Estimated by a model fitted to DFT

ZrSi₂ (010)/LuS (100) stack by ML-r2SCAN+rVV10 → ideal work of separation (W_sep) 3.28 J m-2
I4/mmm MoSi2(101) on I4/mcm Hf2Si(101) by ML-r2SCAN+rVV10 → ideal work of separation (W_sep) 3.85 J m-2
PdGa (100)/AlF₃ (01-12) stack by ML-r2SCAN+rVV10 (remark: this method failed a lab check: work of separation) → ideal work of separation (W_sep) 0.39 J m-2
RuB₂ (110)/Ni₂In₃ (10-10) stack by ML-r2SCAN+rVV10 → ideal work of separation (W_sep) 2.79 J m-2
Nb₂AlC (0001)/MgO₂H₂ (0001) stack by ML-r2SCAN+rVV10 (remark: this method failed a lab check: work of separation) → ideal work of separation (W_sep) 0.85 J m-2
Ta₂GaC (0001)/ZrNi₃ (0001) stack by ML-r2SCAN+rVV10 → ideal work of separation (W_sep) 4.92 J m-2
LuIr₂ (110)/TiIr₃ (110) stack by ML-r2SCAN+rVV10 → ideal work of separation (W_sep) 5.64 J m-2
Fd-3m Pd13Te3(100) on F-43m DyNiSb(100) by ML-r2SCAN+rVV10 (remark: this method failed a lab check: work of separation) → ideal work of separation (W_sep) 2.85 J m-2
ScPd₃ (110)/IrO₂ (100) stack by ML-r2SCAN+rVV10 → ideal work of separation (W_sep) 3.39 J m-2
P6/mmm YCo5(0001) on P-3m1 CaMg2Bi2(0001) by ML-r2SCAN+rVV10 (remark: this method failed a lab check: work of separation) → ideal work of separation (W_sep) 2.52 J m-2
PaIr₃ (100)/Pa (101) stack by ML-r2SCAN+rVV10 → ideal work of separation (W_sep) 6.16 J m-2
FePd (101)/BaCu₂Se₂ (001) stack by ML-r2SCAN+rVV10 (remark: this method failed a lab check: work of separation) → ideal work of separation (W_sep) 2.14 J m-2
LaCuO₃ (01-12)/Sr₂Sn (001) stack by ML-r2SCAN+rVV10 (remark: this method failed a lab check: work of separation) → ideal work of separation (W_sep) 3.8 J m-2
Sc (0001) on MgB-terminated MgB₂ (10−14) by ML-r2SCAN+rVV10 (remark: this method has passed no lab check, and failed one on pairs that react) → separation work 3.19 J m-2
NiAl (110) on RuO₂ (100) by ML-r2SCAN+rVV10 (remark: this method has passed no lab check, and failed one on pairs that react) → separation work 2.86 J m-2
Al₃Sc (111) on Nb₂O₅ (110) by ML-r2SCAN+rVV10 (remark: this method failed a lab check: a work of adhesion's change between two substrates) → separation work 1.63 J m-2
NiAl(110) on Nb2O5(100) (B-type pentoxide structure) by ML-r2SCAN+rVV10 (remark: this method failed a lab check: a work of adhesion's change between two substrates) → separation work 0.98 J m-2
ZrRh₃ (100)/PdCoO₂ (0001) stack by ML-r2SCAN+rVV10 → ideal work of separation (W_sep) 5.17 J m-2
P63/mmc AuSn(10-10) on P4/nmm ZrSiS(001) by ML-r2SCAN+rVV10 → ideal work of separation (W_sep) 0.57 J m-2
MnSb (10-10)/hexagonal ZnS (10-10) [4H polytype] stack by ML-r2SCAN+rVV10 (remark: this method failed a lab check: work of separation) → ideal work of separation (W_sep) 0.51 J m-2
I4/mmm Hf3Te2(001) on I4/mmm MoSi2(101) by ML-r2SCAN+rVV10 → ideal work of separation (W_sep) 0.52 J m-2
PmPo (100)/CaF₂ (111) stack by ML-r2SCAN+rVV10 (remark: this method failed a lab check: work of separation) → ideal work of separation (W_sep) 0.42 J m-2
Cd (0001)/Si (110) stack by ML-r2SCAN+rVV10 (remark: this method failed a lab check: work of separation) → ideal work of separation (W_sep) 1.44 J m-2
ZrMo₂ (110)/CaTiO₃ (001) stack by ML-r2SCAN+rVV10 (remark: this method failed a lab check: work of separation) → ideal work of separation (W_sep) 2.59 J m-2
LaZn (110)/ferroelectric orthorhombic HfO₂ (100) stack by ML-r2SCAN+rVV10 (remark: this method failed a lab check: work of separation) → ideal work of separation (W_sep) 1.67 J m-2
Au (001) on tetragonal zirconia-type HfO₂ (101) by ML-r2SCAN+rVV10 (remark: this method failed a lab check: a work of adhesion's change between two substrates) → separation work 0.82 J m-2
Hf₃Te₂ (001)/Ni₃S₂ (01-12) stack by ML-r2SCAN+rVV10 → ideal work of separation (W_sep) 1.03 J m-2
TbHg (100)/Ac (100) stack by ML-r2SCAN+rVV10 → ideal work of separation (W_sep) 2 J m-2
Ga (001)/YSi (010) stack by ML-r2SCAN+rVV10 → ideal work of separation (W_sep) 2.06 J m-2
Mo (110) on Sr-terminated SrMoO₃ (001) by ML-r2SCAN+rVV10 (remark: this method has passed no lab check, and failed one on pairs that react) → separation work 1.29 J m-2
Hf (0001) on HfN (001) by ML-r2SCAN+rVV10 (remark: this method has passed no lab check, and failed one on pairs that react) → separation work 2.97 J m-2
P6222 TaGe2(10-10) on Pm-3m ZrRu(100) by ML-r2SCAN+rVV10 → ideal work of separation (W_sep) 4.17 J m-2